Values estimated by a neural network for materials that may not exist (not first-principles results):

We ran ML-hybrid DFT (HSE06) on WRbCsO2F4 in Ama2 and found that its electronic permittivity is 2.31.
We ran ML-DFT (r2SCAN) on Au2ZrSe6 in Pccn and found that its electronic permittivity is 11.8.
When SO in P2_12_12_1 is calculated with ML-DFT (r2SCAN), the electronic permittivity is 3.40.
When Be2BaSi2O7 in P4/nmm is calculated with ML-DFT (r2SCAN), the electronic permittivity is 2.90.
When ZnY6Si2S14 in P3 is calculated with ML-hybrid DFT (HSE06), the electronic permittivity is 6.29.
We ran ML-DFT (r2SCAN) on LiCuMoO4 in P-4m2 and found that its electronic permittivity by r2SCAN is 4.64.
When ordered Sn0.25Si0.75O2 in P3_221 is calculated with ML-hybrid DFT (HSE06), the electronic permittivity is 2.50.
We ran ML-r2SCAN and HSE06 on ZnBeGe2O6 in P2_1/c and found that its electronic permittivity is 3.25.
When KCsCN2 in P2_1 is calculated with ML-DFT (r2SCAN), the electronic permittivity is 2.77.
We ran ML-r2SCAN and r2SCAN+rVV10 on CsBS2 in P6_3/mmc and found that its electronic permittivity is 3.24.
When SrNb2O6 in P-31m is calculated with ML-hybrid DFT (HSE06), the electronic permittivity is 3.82.
We ran ML-DFT (r2SCAN) on BaCrO4 in P21 and found that its electronic permittivity is 3.31.